Surrogate-model predictions for real and hypothetical materials (not simulated directly).

Task: estimate the ML-r2SCAN with HSE06's shift result for Ta0.56Al0.35Hf0.09O2.1 glass (remark: a learned potential made the glass; this method failed a lab check).
Answer: estimated Tauc gap 4.85 eV

Task: estimate the ML-HSE06+SOC result for the InxGa1−xAs (x = 0.9375)–In0.3125Ga0.6875As0.25Sb0.75 heterointerface, (001) orientation, at the in-plane lattice constant of InP (remark: this method failed a lab check).
Answer: electron barrier from the first layer into the second 0.67 eV

Q: What does ML-DFT-r2SCAN give for the interface between Zr3Sn and amorphous HfSiO4 (remark: a learned potential made the glass; this method failed a lab check)?
A: The effective work function is 3.98 eV.

Q: What does ML-r2SCAN+rVV10 with HSE06 band edges give for a TiN(100) [Fm-3m] contact on ZnSe(110) [F-43m] (remark: this method failed a lab check)?
A: The electron barrier is 0.47 eV.

Q: What does ML-HSE06+SOC give for the InxGa1−xAs (x = 0.375)–GaAs1−xSbx (x = 0.4375) heterointerface, (001) orientation, at the in-plane lattice constant of GaP0.875Sb0.125 (remark: this method failed a lab check)?
A: The electron barrier from the first layer into the second is 0.35 eV.

Q: What does ML-DFT-r2SCAN give for Ta5Ge3 [P63/mcm]?
A: The phonon-limited resistivity at 300 K is 90 μΩ cm.

Q: What does ML-DFT-r2SCAN give for a RaHfN2(0001) slab [R-3m]?
A: The surface energy is 0.56 J/m².

Q: What does ML-DFT-r2SCAN give for the (332) surface of Ra2GeH [I4/mcm]?
A: The work function is 2.22 eV.

Q: What does ML-r2SCAN+rVV10 give for amorphous Ag3P3Ge92Se2 (remark: a learned potential made the glass)?
A: The formation energy is 0.21 eV/atom.

Q: What does ML-r2SCAN+rVV10 give for SrTiN2(001) [P4/nmm] on top of SrWO4(001) [I41/a] (remark: this method failed a lab check)?
A: The work of separation is 0.80 J/m².

Task: estimate the ML-r2SCAN+rVV10 with HSE06 band edges result for a RuB2(110) [Pmmn] contact on AlN(10-10) [P63mc] (remark: this method failed a lab check).
Answer: electron barrier 2.69 eV

Task: estimate the ML-r2SCAN with HSE06's shift result for Te0.96P0.04 glass (remark: a learned potential made the glass; this method failed a lab check).
Answer: estimated Tauc gap 0.45 eV

Q: What does ML-r2SCAN+rVV10 with HSE06 band edges give for Pm-3m YAg(110) on Fm-3m BaO(100) (remark: this method failed a lab check)?
A: The electron barrier is -0.03 eV.

Task: estimate the ML-r2SCAN+rVV10 result for Rh(110) [Fm-3m] on top of Bi2O2Te(101) [I4/mmm] (remark: this method failed a lab check).
Answer: work of separation 2.20 J/m²

Q: What does ML-DFT-r2SCAN give for a Mn2CdSiSe4(102) slab [I-42m] (from the bulk band edges)?
A: The ionization energy is 5.50 eV.

Task: estimate the ML-DFT-r2SCAN result for Mn3Au4Ag [Pmmm].
Answer: estimated band gap 0.00 eV

Task: estimate the ML-r2SCAN+rVV10 with HSE06 band edges result for a film of MoS2(0001) [R3m] on Sm2O2Te(103) [I4/mmm], coincidence cell 2 (remark: 4f levels left out).
Answer: valence offset (film less substrate) -0.72 eV

Q: What does ML-DD-r2SCANH with spin-orbit coupling give for InCrF4 [C2/c]?
A: The estimated band gap is 3.47 eV.

Task: estimate the ML-DFT-r2SCAN result for VGe2 in contact with InAs(001).
Answer: interface energy 1.12 J/m²

Task: estimate the ML-DFT-r2SCAN result for a Ba4SbInO8(010) slab [Cmmm].
Answer: surface energy 0.56 J/m²

Task: estimate the ML-r2SCAN+U+rVV10 result for KVCl3 [P63/mmc] (remark: without LO-TO splitting).
Answer: highest zone-center phonon 329 cm⁻¹

Q: What does ML-r2SCANh give for GaAl3N4 [Pm] (remark: without LO-TO splitting)?
A: The highest zone-center phonon is 769 cm⁻¹.

Task: estimate the ML-DFT-r2SCAN result for NaGa2NbO6 [C2/c].
Answer: estimated band gap 3.90 eV

Task: estimate the ML-r2SCAN+rVV10 result for NaUBr4 [C2/m].
Answer: shear modulus 7.6 GPa